monolayer SnSe2 on Cd(10-10) by ML-r²SCAN+rVV10 with HSE06 band edges (remark: this method failed a lab check) => electron barrier 0.03 eV
monolayer WSe2 on TiSe2 by ML-r²SCAN+rVV10 with HSE06 band edges (remark: this method failed a lab check) => electron barrier 1.80 eV
1L α-In₂Se₃ (tetrahedral indium down)/1T-TaSe₂ by ML-r²SCAN+rVV10 with HSE06 band edges (remark: this method failed a lab check) => electron barrier 0.92 eV
1L zirconium trisulfide/hafnium nitride (100) by ML-r²SCAN+rVV10 with HSE06 band edges (remark: this method failed a lab check) => electron barrier 0.14 eV
1L bismuth oxybromide/ruthenium(10-10) by ML-r²SCAN+rVV10 with HSE06 band edges (remark: this method failed a lab check) => electron barrier -0.45 eV
1L WSSe (S side down)/tantalum nitride (110) by ML-r²SCAN+rVV10 with HSE06 band edges (remark: this method failed a lab check) => electron barrier 0.46 eV
1L bismuth oxychloride/magnesium(0001) by ML-r²SCAN+rVV10 with HSE06 band edges (remark: this method failed a lab check) => electron barrier -0.46 eV
1L molybdenum ditelluride/lead(100) by ML-r²SCAN+rVV10 with HSE06 band edges (remark: this method failed a lab check) => electron barrier 0.47 eV
1L platinum ditelluride/indium(101) by ML-r²SCAN+rVV10 with HSE06 band edges (remark: this method failed a lab check) => electron barrier 0.60 eV
monolayer ZrSe2 on ZrSiTe by ML-r²SCAN+rVV10 with HSE06 band edges (remark: this method failed a lab check) => electron barrier 0.28 eV
1L zirconium diselenide/copper(110) by ML-r²SCAN+rVV10 with HSE06 band edges (remark: this method failed a lab check) => electron barrier 0.24 eV
1L h-BN/ruthenium(0001) by ML-r²SCAN+rVV10 with HSE06 band edges (remark: this method failed a lab check) => electron barrier 2.88 eV
monolayer WS2 on Ni(111) by ML-r²SCAN+rVV10 with HSE06 band edges (remark: this method failed a lab check) => electron barrier 0.82 eV
1L MoSSe (Se side down)/tantalum nitride (100) by ML-r²SCAN+rVV10 with HSE06 band edges (remark: this method failed a lab check) => electron barrier 0.45 eV
monolayer GeS on WSi2(110) by ML-r²SCAN+rVV10 with HSE06 band edges (remark: this method failed a lab check) => electron barrier 0.89 eV
1L zirconium nitride chloride/cadmium(0001) by ML-r²SCAN+rVV10 with HSE06 band edges (remark: this method failed a lab check) => electron barrier 0.12 eV